Surrogate-model predictions

| crystal | system | theory | activation energy for migration [eV] |
|---|---|---|---|
| rhombohedral LiTaO3 | interstitially diffusing Lu [+1] | ML-r2SCAN | 1.62 |